Machine-learning estimates, not calculations

* α-W(110) grown on VB(010): ML-predicted r²SCAN+rVV10 interface separation energy 6.5 J m-2
* NiAl(110) grown on tetragonal MoO<sub>2</sub>(100): ML-predicted r²SCAN+rVV10 interface separation energy 1.42 J m-2
* NiB(110) grown on Er<sub>2</sub>O<sub>2</sub>Se(01-11): ML-predicted r²SCAN+rVV10 (remark: this method failed a lab check: work of separation) interface separation energy 1.29 J m-2
* PaN(100) grown on Zn(0001): ML-predicted r²SCAN+rVV10 interface separation energy 1.75 J m-2
* K<sub>2</sub>O(110) grown on Cu<sub>2</sub>HgGeS<sub>4</sub>(110): ML-predicted r²SCAN+rVV10 interface separation energy 1.24 J m-2
* P63/mmc Hf(10-11) on P4/mbm V3B2(100): ML-predicted r²SCAN+rVV10 interface separation energy 4.89 J m-2
* SiO<sub>2</sub>(001) (α-cristobalite type)–TiAl(101) interface: ML-predicted r²SCAN+rVV10 (remark: this method failed a lab check: a work of adhesion's change between two substrates) work of interfacial separation per unit area 2.42 J m-2
* Y<sub>2</sub>C(0001) grown on Ti<sub>3</sub>Al(10-10): ML-predicted r²SCAN+rVV10 interface separation energy 2.59 J m-2
* RuB<sub>2</sub>(110) grown on LaRu<sub>2</sub>(100): ML-predicted r²SCAN+rVV10 interface separation energy 3.73 J m-2
* TaAs(001) grown on CoGa(110): ML-predicted r²SCAN+rVV10 interface separation energy 4.37 J m-2
* SiC<sub>2</sub>N<sub>4</sub>(111) grown on RbO(011): ML-predicted r²SCAN+rVV10 interface separation energy 0.89 J m-2
* WC(11-20) grown on CuInS<sub>2</sub>(103): ML-predicted r²SCAN+rVV10 (remark: this method failed a lab check: work of separation) interface separation energy 2.74 J m-2